ML estimates for known or invented materials (not calculations)

crystal  symmetry  case  theory  remark  result
In0.75Ga0.25As0.75Sb0.25/In0.5625Ga0.4375As on InP(001)  -  -  ML-HSE06 with spin–orbit coupling  this method failed a lab check  valence band offset ΔEv (positive if lower in In₀.₅₆₂₅Ga₀.₄₃₇₅As) 0.4 eV
triclinic I₄LiO₁₂Tl  No. 2  N on the O site  ML-DFT-HSE06  further charges may be stable  transition level ε(1+/0) measured from the VBM 1.8 eV
RuAl(110)–1L Bi₂Te₃ interface  -  -  ML-r2SCAN+rVV10 with HSE06 band edges  this method failed a lab check  φBn -0.5 eV
BaCaScO3F  C2/m  -  ML-DFT-r2SCAN  -  enthalpy of formation -3.5 eV/atom
hexagonal O₄SnSr₃  No. 186  Cl on the O site, at the allowed chemical potentials that minimize its formation energy  ML-r2SCAN with HSE06 band edges  further charges may be stable  E_form (EF at midgap) 1.5 eV
AcPO4  I41/amd  -  ML-r2SCAN+U  -  modulus of elasticity in shear 39 GPa
Rh(110)–1L WSSe (S side down) interface  -  -  ML-r2SCAN+rVV10 with HSE06 band edges  this method failed a lab check  φBn 0.8 eV
hexagonal Co₂Cu₄Fe₃Ir₅Zn₁₀  No. 174  (101̄1) facet  ML-DFT-r2SCAN  -  surface energy σ 1.7 J m-2